- PbTiO3/Ba0.5Pb0.5Hf0.75Sn0.25O3 heterojunction on SrTiO3(001): an ML model of a dielectric-dependent hybrid with spin–orbit coupling (remark: this method failed a lab check) hole barrier from PbTiO3 into Ba0.5Pb0.5Hf0.75Sn0.25O3 0.65 eV
- BAl2As3 (Cc, #9): ML-r²SCAN+rVV10 compression modulus 91 GPa
- amorphous Si0.42La0.34Ta0.24OxNy (N/(N+O) = 0.4): an ML model of a learned potential dens. 5.65 g/cm3
- amorphous Si51In49 oxide: ML-r²SCAN+rVV10 (remark: a learned potential made the glass) Young's modulus (Y) 83 GPa
- Cr(110) in contact with Ti-terminated Ti5Si3(0001): ML-r²SCAN+rVV10 (remark: this method failed a lab check) separation work 3.32 J/m2
- CeH11C12N7 (R-3m, #166): ML-r2SCAN meta-GGA compression modulus 20.1 GPa
- amorphous Hf46Al33Zr21 oxide: ML-r²SCAN+rVV10 (remark: a learned potential made the glass) energy of formation ΔEf -3.57 eV/atom
- ZnCe2Cu3(110) (P4/mmm, #123): ML-r2SCAN meta-GGA surface energy γ 1.03 J/m2